ML estimates for possibly hypothetical materials (not calculations)

| formula | symmetry | case | theory | remark | result |
|---|---|---|---|---|---|
| junction between β-Al₀.₇₅In₀.₅Ga₀.₇₅O₃ and β-(Al₀.₂₅Ga₀.₇₅)₂O₃ on β-Al₁.₂₅In₀.₅Ga₀.₂₅O₃(010) | - | - | an ML model of a dielectric-dependent hybrid + SOC | this method failed a lab check | CBM of β-Al₀.₅Ga₁.₅O₃ relative to β-Al₀.₇₅In₀.₅Ga₀.₇₅O₃ 0.49 eV |
| Zn₄CdSi₃Bi₂O₁₄ | P2₁/c | - | ML-DFT-HSE06 | - | ΔHf -1.98 eV atom⁻¹ |
| junction between lead titanate and Ba₀.₅Sr₀.₅Hf₀.₇₅Ti₀.₂₅O₃ on KNbO₃(001) | - | - | an ML model of a dielectric-dependent hybrid + SOC | this method failed a lab check | VBM of PbTiO₃ relative to Ba₀.₅Sr₀.₅Hf₀.₇₅Ti₀.₂₅O₃ 1.36 eV |
| a-SiO₂/(Ti,Bi)Ox/a-HfO₂ (Ti:Bi = 75:25 in the interlayer) | - | - | ML-DFT-r2SCAN | a learned potential made the glass; this method failed a lab check; the HfO2 is largely crystalline | change in threshold voltage -0.265 V |
| GeZn₂Se₃ | Cc | - | ML-DFT-HSE06 | - | ion-clamped dielectric constant 7.69 |
| Ac₂SeS₂ | P3̄m1 | - | ML-DFT-HSE06 | - | CBM effective mass 0.57 m₀ |
| Cu₃Au(111)/ML WSSe (Se side down) | - | - | ML-r²SCAN+rVV10 | - | energy per unit area to separate the interface into unrelaxed slabs 0.65 J/m² |
| Al₂Ag₂SeS₃ | C2 | Ag_Al + Al_Ag antisite pair, charge: 0 | ML-DFT-r2SCAN | - | antisite pair formation energy (nearby sites) 1.91 eV |